We used a machine-learned model to estimate what the named method would give for every value below; these are not calculations or measurements. Some random noise has been added.

We report the ML-HSE06 hybrid DFT binding energy (cost of moving the two defects far apart, all species neutral) for the 1NN complex of a single germanium atom replacing Mo with tin at a site normally held by Mo in ML molybdenum disulfide as 1.2 eV.
Question: For a single ruthenium interstitial bound to a single Te3V defect in Si (remark: all defects neutral), what is the interstitial-to-cluster binding energy in ML-HSE06 hybrid DFT? Answer: about 1.5 eV.
In the case of the complex formed when an interstitial nitrogen atom joins a vacancy with two Ga on neighbouring lattice sites in diamond cubic Si (Fd-3m) (remark: all defects neutral), the interstitial trapping energy from ML-HSE06 hybrid DFT is 3.9 eV.
The short answer is that the ML-HSE06 hybrid DFT binding energy (energy cost of separating the pair) for neutral defects for interstitial F next to interstitial Mn in diamond cubic Si (Fd-3m) is 0.77 eV.
What does ML-HSE06 hybrid DFT give for the pairing energy (positive means attraction) for neutral pair from neutral constituents of a complex of a Cd dopant on a Ge site and a Ca dopant on a Si site in zinc-blende SiGe (an ordered alloy)? 1.5 eV.
ML-HSE06 hybrid DFT puts the E_bind for neutral pair from neutral constituents (isolated defects minus complex) for the complex formed by O at the P position and C at the P position (O_P–C_P) in indium monophosphide (InP) at about 1.2 eV.
ML-HSE06 hybrid DFT puts the pairing energy for neutral pair from neutral constituents (positive means attraction) for the iron–barium complex (FeB–BaB) in zinc-blende BAs at 0.48 eV.
Density functional theory with ML-r2SCAN meta-GGA puts the work of separation (relaxed, with the impurity staying on whichever surface gives the lower energy) for CuPd (110) on α-cristobalite-structured silica (111) with 5.7 atoms/nm² of nitrogen between them (remark: not checked against measurements) at about 0.1 J m-2.
Our ML-r2SCAN meta-GGA estimate of the solute segregation energy (energy with the dopant at its preferred interface site less that with it in the semiconductor) for boron at a site normally held by Si at the interface that silicon (100) forms with a-HfO2 (remark: an idealized interface; a learned potential made the glass) is -0.4 eV.
What does ML-r2SCAN meta-GGA give for the interface segregation energy (referenced to the dopant inside the semiconductor, negative if the best interface site attracts it) of substitutional carbon on the Ge site at the germanium (100) face beneath a layer of platinum digermanide (remark: an idealized interface)? about -0.1 eV.
Next is a vacancy–Cr defect pair (Vac_Zr–Cr_Zr) in zircon-type ZrSiO4, where ML-HSE06 hybrid DFT puts the binding energy (positive if they attract) (between neutral defects) at about 1.95 eV.
The ML-HSE06 hybrid DFT functional places the binding energy (positive if they attract) (between neutral defects) for a complex of a Li substitutional on Be and the Cu interstitial in wurtzite BeO at 8.5 eV.
Here the segregation energy (minimum dopant energy over interface sites minus its energy within the semiconductor) for gallium on the Ge sublattice at the Hf2Ni/germanium (100) interface (remark: an idealized interface) is given by ML-r2SCAN meta-GGA as about -0.9 eV.
Question: For the chlorine–hydrogen complex (Cl_i–H_i) in sinoite (disilicon dinitride oxide), what is the binding energy Eb for neutral defects (positive if bound) in ML-HSE06 hybrid DFT? Answer: about 4.1 eV.
We report the ML-r2SCAN meta-GGA interface segregation energy (lowest-energy interface site minus semiconductor bulk site) for nickel at an interstitial site located at the silicon (100)/a-Al2O3 boundary (remark: an idealized interface; a learned potential made the glass) as about 0.1 eV.
For a vanadium interstitial next to a Ta substitutional in silicon-I, the E_bind (neutral defects, > 0 is attractive) at the ML-HSE06 hybrid DFT level of theory is 1.6 eV.
The ML-HSE06 hybrid DFT prediction for the interstitial binding energy (relative to the existing neutral cluster and a distant neutral interstitial, positive if bound) of the defect in diamond-cubic germanium made by adding the gold interstitial to the vacancy-centred Se3V cluster is 2.6 eV.
